# ML estimates for known or invented materials (not calculations)

We ran ML-r2SCAN with HSE06's shift on non-crystalline germanium scandium oxide (Sc/(Ge+Sc) = 0.38) (remark: a learned potential made the glass; this method failed a lab check) and found that its estimated Tauc gap is 4.86 eV.

When non-crystalline SiZrTiON (26.9 at.% Si, 7.7 at.% Zr, 3.8 at.% Ti, 30.8 at.% O and 30.8 at.% N) is calculated with ML-DFT (r2SCAN) (remark: a learned potential made the glass), the static dielectric constant is 11.1.

We ran ML-r2SCAN+rVV10 on C2/m Zn2V2O7(021) on Ibam Ti6Ge5(010) (remark: this method failed a lab check) and found that its work of separation is 2.38 J/m².

When InBSe3 (Cc, #9) is calculated with ML-r2SCAN+rVV10, the hole mass is 1.02 m_e.